According to ML-r2SCAN, amorphous Si24Sb16In20S40 (remark: a learned potential made the glass) has a static dielectric constant of 18.4.
According to ML-r2SCAN, a-Hf0.73Ga0.2La0.07O1.05N0.54 (remark: a learned potential made the glass) has a static dielectric constant of 21.5.
According to ML-r2SCAN, a-Y2O3–Ta2O5–HfO2 (30 mol% Y2O3, 23.8 mol% Ta2O5, 46.2 mol% HfO2) (remark: a learned potential made the glass) has a static dielectric constant of 19.5.
According to ML-r2SCAN, a-Si–Mg–Al–Y–O–N (28.1 at.% Si, 5 at.% Mg, 4.6 at.% Al, 4.2 at.% Y, 25.6 at.% O and 32.5 at.% N) (remark: a learned potential made the glass) has a static dielectric constant of 9.4.
At the ML-r2SCAN level, a-GeO2-ZrO2 (molar ratio 90:10) (remark: a learned potential made the glass) shows a static dielectric constant of 6.59.
At the ML-r2SCAN level, amorphous Si60Co19Y13Na8 oxide (remark: a learned potential made the glass) shows a static dielectric constant of 6.97.
According to ML-r2SCAN, amorphous Hf95Mg5 oxide (remark: a learned potential made the glass) has a static dielectric constant of 19.1.
According to ML-r2SCAN, a-Y2O3–SiO2–B2O3 (34 mol% Y2O3, 58.2 mol% SiO2, 7.8 mol% B2O3) (remark: a learned potential made the glass) has a static dielectric constant of 10.6.
According to ML-r2SCAN, a-Zr0.48La0.34Si0.15Al0.03O1.02N0.53 (remark: a learned potential made the glass) has a static dielectric constant of 23.6.
According to ML-r2SCAN, amorphous Si82B18 oxynitride with 50% N (remark: a learned potential made the glass) has a static dielectric constant of 5.71.
According to ML-r2SCAN, a-TiO2–La2O3–HfO2 (55.1 mol% TiO2, 19.8 mol% La2O3, 25.1 mol% HfO2) (remark: a learned potential made the glass) has a static dielectric constant of 24.3.
At the ML-r2SCAN level, a-TiO2–Nb2O5–Bi2O3 (74.2 mol% TiO2, 19.5 mol% Nb2O5, 6.3 mol% Bi2O3) (remark: a learned potential made the glass) shows a static dielectric constant of 30.0.
At the ML-r2SCAN level, amorphous As32S45Se23 (remark: a learned potential made the glass) shows a static dielectric constant of 8.7.
At the ML-r2SCAN level, a-Si–Ba–O–N (28.8 at.% Si, 11.8 at.% Ba, 39.9 at.% O and 19.6 at.% N) (remark: a learned potential made the glass) shows a static dielectric constant of 9.4.
At the ML-r2SCAN level, a-Si0.81Sr0.19O0.53N0.86 (remark: a learned potential made the glass) shows a static dielectric constant of 8.9.
At the ML-r2SCAN level, a-B2O3–SiO2 (75.4 mol% B2O3, 24.6 mol% SiO2) (remark: a learned potential made the glass) shows a static dielectric constant of 3.64.
At the ML-r2SCAN level, amorphous Si64Al36 oxynitride with 73% N (remark: a learned potential made the glass) shows a static dielectric constant of 8.7.
According to ML-r2SCAN, a-Ta27As31Se42 (at.%) (remark: a learned potential made the glass) has a static dielectric constant of 16.3.
According to ML-r2SCAN, a-ZnO-In2O3-Ga2O3 (molar ratio 59.2:23.2:17.6) (remark: a learned potential made the glass) has a static dielectric constant of 13.8.
At the ML-r2SCAN level, amorphous Si66C23Sr11 oxide (remark: a learned potential made the glass) shows a static dielectric constant of 4.96.
At the ML-r2SCAN level, a-Ta2O5–TiO2–GeO2–SiO2 (30.7 mol% Ta2O5, 35.3 mol% TiO2, 26.1 mol% GeO2, 7.8 mol% SiO2) (remark: a learned potential made the glass) shows a static dielectric constant of 15.6.
According to ML-r2SCAN, amorphous Fe47Zr37Mg16 oxynitride with 50% N (remark: a learned potential made the glass) has a static dielectric constant of 21.5.
According to ML-r2SCAN, a-B2O3–Al2O3–P2O5–BaO (37.5 mol% B2O3, 31.7 mol% Al2O3, 23.1 mol% P2O5, 7.7 mol% BaO) (remark: a learned potential made the glass) has a static dielectric constant of 4.94.
At the ML-r2SCAN level, a-ZrO2–Ga2O3 (88.9 mol% ZrO2, 11.1 mol% Ga2O3) (remark: a learned potential made the glass) shows a static dielectric constant of 21.5.
At the ML-r2SCAN level, a-HfO2–ZrO2–Al2O3 (80.9 mol% HfO2, 12.8 mol% ZrO2, 6.4 mol% Al2O3) (remark: a learned potential made the glass) shows a static dielectric constant of 18.7.
According to ML-r2SCAN, a-Al2O3–HfO2–ZrO2 (34.2 mol% Al2O3, 36.2 mol% HfO2, 29.5 mol% ZrO2) (remark: a learned potential made the glass) has a static dielectric constant of 14.9.
At the ML-r2SCAN level, amorphous Ir46Si31Al23 oxide (remark: a learned potential made the glass) shows a static dielectric constant of 8.3.
At the ML-r2SCAN level, a-Ta2O5–MgO (73.9 mol% Ta2O5, 26.1 mol% MgO) (remark: a learned potential made the glass) shows a static dielectric constant of 17.9.
According to ML-r2SCAN, a-GeO2-SiO2 (molar ratio 57:43) (remark: a learned potential made the glass) has a static dielectric constant of 4.72.
According to ML-r2SCAN, amorphous Ge59S25Te16 (remark: a learned potential made the glass) has a static dielectric constant of 24.1.
According to ML-r2SCAN, amorphous P56Ba27Co17 oxide (remark: a learned potential made the glass) has a static dielectric constant of 8.6.
At the ML-r2SCAN level, a-Si0.96Hf0.04O1.11N0.6 (remark: a learned potential made the glass) shows a static dielectric constant of 5.76.